formula  space group  functional  shear elastic modulus [GPa]
Ir3Ga15Pr  No. 4  ML-r2SCAN  56